A fitted model's guesses for real and hypothetical materials (not calculations)

ML-r2SCAN with HSE06's shift run on amorphous Ge8Sb19Se73 (remark: a learned potential made the glass; this method failed a lab check) finished: estimated Tauc gap = 1.40 eV
ML-r2SCAN with HSE06's shift run on amorphous Sn57Nb33Pt10 oxide (remark: a learned potential made the glass; this method failed a lab check) finished: estimated Tauc gap = 3.54 eV
ML-r2SCAN with HSE06's shift run on amorphous Ti13As66Te21 (remark: a learned potential made the glass; this method failed a lab check) finished: estimated Tauc gap = 0.94 eV
ML-r2SCAN with HSE06's shift run on amorphous Hf58Zn23Si19 oxide (remark: a learned potential made the glass; this method failed a lab check) finished: estimated Tauc gap = 5.34 eV
ML-r2SCAN with HSE06's shift run on amorphous W0.64Si0.36O2.335N0.203 (remark: a learned potential made the glass; this method failed a lab check) finished: estimated Tauc gap = 3.88 eV
ML-r2SCAN with HSE06's shift run on amorphous 46TiO2·20SrO·19MgO·15HfO2 (remark: a learned potential made the glass; this method failed a lab check) finished: estimated Tauc gap = 4.47 eV
ML-r2SCAN with HSE06's shift run on amorphous 39.9Al2O3·37.8ZrO2·22.4SiO2 (remark: a learned potential made the glass; this method failed a lab check) finished: estimated Tauc gap = 5.58 eV
ML-r2SCAN with HSE06's shift run on amorphous Ge17Sb9Te24Se50 (remark: a learned potential made the glass; this method failed a lab check) finished: estimated Tauc gap = 1.18 eV
ML-r2SCAN with HSE06's shift run on amorphous Ag5Si6Te79Se10 (remark: a learned potential made the glass; this method failed a lab check) finished: estimated Tauc gap = 0.49 eV
ML-r2SCAN with HSE06's shift run on amorphous Si18In12As8S62 (remark: a learned potential made the glass; this method failed a lab check) finished: estimated Tauc gap = 2.42 eV
ML-r2SCAN with HSE06's shift run on amorphous 62.8SiO2·25La2O3·9HfO2·3.2Al2O3 (remark: a learned potential made the glass; this method failed a lab check) finished: estimated Tauc gap = 6.29 eV
ML-r2SCAN with HSE06's shift run on amorphous Al0.81Ca0.12Si0.07O0.59N0.59 (remark: a learned potential made the glass; this method failed a lab check) finished: estimated Tauc gap = 4.30 eV
ML-r2SCAN with HSE06's shift run on amorphous 72SiO2·17WO3·11ZrO2 (remark: a learned potential made the glass; this method failed a lab check) finished: estimated Tauc gap = 4.70 eV
ML-r2SCAN with HSE06's shift run on amorphous 78.8SiO2·17.6Al2O3·3.5ZnO (remark: a learned potential made the glass; this method failed a lab check) finished: estimated Tauc gap = 6.26 eV
ML-r2SCAN with HSE06's shift run on amorphous 91TiO2·9BaO (remark: a learned potential made the glass; this method failed a lab check) finished: estimated Tauc gap = 4.07 eV
ML-r2SCAN with HSE06's shift run on amorphous Zn15Te62S23 (remark: a learned potential made the glass; this method failed a lab check) finished: estimated Tauc gap = 0.65 eV
ML-r2SCAN with HSE06's shift run on amorphous 72.6SiO2·19La2O3·8.3MgO (remark: a learned potential made the glass; this method failed a lab check) finished: estimated Tauc gap = 6.53 eV
ML-r2SCAN with HSE06's shift run on amorphous 47.6HfO2·44.3SiO2·8.1La2O3 (remark: a learned potential made the glass; this method failed a lab check) finished: estimated Tauc gap = 5.99 eV
ML-r2SCAN with HSE06's shift run on amorphous 75.8HfO2·24.2B2O3 (remark: a learned potential made the glass; this method failed a lab check) finished: estimated Tauc gap = 5.78 eV
ML-r2SCAN with HSE06's shift run on amorphous 62.4ZnO·7.5La2O3·15.1GeO2·15.1SiO2 (remark: a learned potential made the glass; this method failed a lab check) finished: estimated Tauc gap = 3.77 eV
ML-r2SCAN with HSE06's shift run on amorphous In15Sb39Te31Se15 (remark: a learned potential made the glass; this method failed a lab check) finished: estimated Tauc gap = 0.49 eV
ML-r2SCAN with HSE06's shift run on amorphous 34.2Ta2O5·65.8GeO2 (remark: a learned potential made the glass; this method failed a lab check) finished: estimated Tauc gap = 4.98 eV
ML-r2SCAN with HSE06's shift run on amorphous Ge59As13Se28 (remark: a learned potential made the glass; this method failed a lab check) finished: estimated Tauc gap = 0.52 eV
ML-r2SCAN with HSE06's shift run on amorphous 59.2HfO2·23.9La2O3·16.9Al2O3 (remark: a learned potential made the glass; this method failed a lab check) finished: estimated Tauc gap = 5.61 eV
ML-r2SCAN with HSE06's shift run on amorphous 60.6MgO·29Y2O3·10.3SiO2 (remark: a learned potential made the glass; this method failed a lab check) finished: estimated Tauc gap = 5.17 eV
ML-r2SCAN with HSE06's shift run on amorphous In70Ga17Al13 oxide (remark: a learned potential made the glass; this method failed a lab check) finished: estimated Tauc gap = 2.38 eV
ML-r2SCAN with HSE06's shift run on amorphous 50.4Lu2O3·49.6SiO2 (remark: a learned potential made the glass; this method failed a lab check) finished: estimated Tauc gap = 5.71 eV
ML-r2SCAN with HSE06's shift run on amorphous Si82Mg14Ti4 oxide (remark: a learned potential made the glass; this method failed a lab check) finished: estimated Tauc gap = 4.83 eV
ML-r2SCAN with HSE06's shift run on amorphous Si71Na15La14 oxide (remark: a learned potential made the glass; this method failed a lab check) finished: estimated Tauc gap = 6.56 eV
ML-r2SCAN with HSE06's shift run on amorphous Hf92In6Si2 oxide (remark: a learned potential made the glass; this method failed a lab check) finished: estimated Tauc gap = 5.22 eV
ML-r2SCAN with HSE06's shift run on amorphous B0.48Al0.33Sn0.19O1.282N0.209 (remark: a learned potential made the glass; this method failed a lab check) finished: estimated Tauc gap = 4.25 eV
ML-r2SCAN with HSE06's shift run on amorphous 72La2O3·28Y2O3 (remark: a learned potential made the glass; this method failed a lab check) finished: estimated Tauc gap = 4.95 eV